Surrogate-model predictions

{"compound": "FePt(100)/Cu2CdSiTe4(110)", "method": "ML-r2SCAN+rVV10", "remark": "this method failed a lab check: work of separation", "W_sep [J/m2]": 2.24}
{"compound": "HfN(100)/CaF2(110)", "method": "ML-r2SCAN+rVV10", "remark": "this method failed a lab check: work of separation", "W_sep [J/m2]": 1.05}
{"compound": "RuGe(100)/cubic HfO2(110)", "method": "ML-r2SCAN+rVV10", "W_sep [J/m2]": 1.36}
{"compound": "Co2FeSi(110)/Mo3B2(100)", "method": "ML-r2SCAN+rVV10", "W_sep [J/m2]": 4.87}
{"compound": "Ta(110)/Mo3B2(110)", "method": "ML-r2SCAN+rVV10", "W_sep [J/m2]": 5.69}
{"compound": "Fe3Si(111)/BiOI(001)", "method": "ML-r2SCAN+rVV10", "remark": "this method failed a lab check: work of separation", "W_sep [J/m2]": 0.63}
{"compound": "Fm-3m LaS(100) on I4/mcm Zr2Si(211)", "method": "ML-r2SCAN+rVV10", "W_sep [J/m2]": 1.59}
{"compound": "SnTe(100)/KBr(100)", "method": "ML-r2SCAN+rVV10", "W_sep [J/m2]": 0.34}
{"compound": "I4/mmm TiGa3(001) on P-31c Ti3O(0001)", "method": "ML-r2SCAN+rVV10", "W_sep [J/m2]": 4.1}
{"compound": "ScGe(111)/Ni(111)", "method": "ML-r2SCAN+rVV10", "W_sep [J/m2]": 3.26}
{"compound": "Pd2Ge(10-10)/Ru(0001)", "method": "ML-r2SCAN+rVV10", "W_sep [J/m2]": 3.6}
{"compound": "Fd-3m Si(111) on Fm-3m SrTe(100)", "method": "ML-r2SCAN+rVV10", "W_sep [J/m2]": 0.87}